{"compound": "orthorhombic Ag2GeS3(100)/tetragonal BaO2(001) junction", "method": "ML-r²SCAN+rVV10 with HSE06 band edges", "VBO (Ag2GeS3 relative to BaO2) [eV]": 0.00}
{"compound": "P-4m2 InGaP2(001) [zincblende (100)] on R-3m Ba3Nb2O8(01-12)", "method": "ML-r²SCAN+rVV10 with HSE06 band edges", "VBO (InGaP2 relative to Ba3Nb2O8) [eV]": 3.52}
{"compound": "orthorhombic AlInN2(100) [wurtzite (11-20)]/trigonal Li2ZrF6(10-10) junction, coincidence cell 2", "method": "ML-r²SCAN+rVV10 with HSE06 band edges", "VBO (AlInN2 relative to Li2ZrF6) [eV]": 5.48}
{"compound": "F-43m CdTe(110) on P63/mmc MgMoN2(0001)", "method": "ML-r²SCAN+rVV10 with HSE06 band edges", "VBO (CdTe relative to MgMoN2) [eV]": -1.43}
{"compound": "orthorhombic RuGa2(001)/hexagonal K3Bi(10-10) junction", "method": "ML-r²SCAN+rVV10 with HSE06 band edges", "VBO (RuGa2 relative to K3Bi) [eV]": 0.73}
{"compound": "cubic ZnGa2O4(100)/cubic LuNiSb(100) junction", "method": "ML-r²SCAN+rVV10 with HSE06 band edges", "VBO (ZnGa2O4 relative to LuNiSb) [eV]": -3.97}
{"compound": "P212121 BaGeO3(001) on Pnma SnSe(100)", "method": "ML-r²SCAN+rVV10 with HSE06 band edges", "VBO (BaGeO3 relative to SnSe) [eV]": -3.14}
{"compound": "tetragonal AgInSe2(101)/tetragonal SnO2(110) junction", "method": "ML-r²SCAN+rVV10 with HSE06 band edges", "VBO (AgInSe2 relative to SnO2) [eV]": 2.75}
{"compound": "cubic In2O3(100)/cubic CdS(110) junction", "method": "ML-r²SCAN+rVV10 with HSE06 band edges", "VBO (In2O3 relative to CdS) [eV]": -1.19}
{"compound": "orthorhombic Tl2BeF4(100)/rock-salt KF(100) junction", "method": "ML-r²SCAN+rVV10 with HSE06 band edges", "VBO (Tl2BeF4 relative to KF) [eV]": 1.63}
{"compound": "P-4m2 AlInAs2(112) [zincblende (110)] on Fm-3m AgCl(100)", "method": "ML-r²SCAN+rVV10 with HSE06 band edges", "VBO (AlInAs2 relative to AgCl) [eV]": 1.62}
{"compound": "rock-salt CdO(100)/rhombohedral RbLuO2(0001) junction", "method": "ML-r²SCAN+rVV10 with HSE06 band edges", "VBO (CdO relative to RbLuO2) [eV]": -1.04}
{"compound": "α-Mg3Sb2(0001)/rutile CoF2(100) junction", "method": "ML-r²SCAN+rVV10 with HSE06 band edges", "VBO (Mg3Sb2 relative to CoF2) [eV]": 3.20}
{"compound": "cubic GaP(110)/cubic InSb(110) junction", "method": "ML-r²SCAN+rVV10 with HSE06 band edges", "VBO (GaP relative to InSb) [eV]": -0.57}
{"compound": "spinel MgIn2S4(100)/rhombohedral Bi2GeTe4(0001) junction", "method": "ML-r²SCAN+rVV10 with HSE06 band edges", "VBO (MgIn2S4 relative to Bi2GeTe4) [eV]": -2.06}
{"compound": "P6/mmm Li3N(10-10) on R-3m BaSiF6(10-10)", "method": "ML-r²SCAN+rVV10 with HSE06 band edges", "VBO (Li3N relative to BaSiF6) [eV]": 6.81}
{"compound": "cubic RbF(100)/tetragonal Si3Ge(110) [diamond structure (100)] junction, coincidence cell 2", "method": "ML-r²SCAN+rVV10 with HSE06 band edges", "VBO (RbF relative to Si3Ge) [eV]": -5.35}
{"compound": "spinel Mg2GeO4(111)/α-BiNbO4(010) junction", "method": "ML-r²SCAN+rVV10 with HSE06 band edges", "VBO (Mg2GeO4 relative to BiNbO4) [eV]": -0.67}
{"compound": "orthorhombic BaPdS2(110)/rhombohedral RbTmO2(10-14) junction", "method": "ML-r²SCAN+rVV10 with HSE06 band edges", "remark": "4f levels left out", "VBO (BaPdS2 relative to RbTmO2) [eV]": 1.25}
{"compound": "C2/c SrAl4O7(110) on I-4 ZnIn2Se4(100)", "method": "ML-r²SCAN+rVV10 with HSE06 band edges", "VBO (SrAl4O7 relative to ZnIn2Se4) [eV]": -1.08}
{"compound": "monoclinic Al2Ge2O7(11-1)/cubic SiGe(110) junction", "method": "ML-r²SCAN+rVV10 with HSE06 band edges", "VBO (Al2Ge2O7 relative to SiGe) [eV]": -4.18}
{"compound": "hexagonal CdS(10-10)/tetragonal CuGaS2(110) junction", "method": "ML-r²SCAN+rVV10 with HSE06 band edges", "VBO (CdS relative to CuGaS2) [eV]": -0.84}
{"compound": "loellingite FeAs2(101)/tetragonal AgLaOS(001) junction", "method": "ML-r²SCAN+rVV10 with HSE06 band edges", "VBO (FeAs2 relative to AgLaOS) [eV]": 0.22}
{"compound": "cubic K2SiF6(111)/cubic CaSnO3(110) junction", "method": "ML-r²SCAN+rVV10 with HSE06 band edges", "VBO (K2SiF6 relative to CaSnO3) [eV]": -3.26}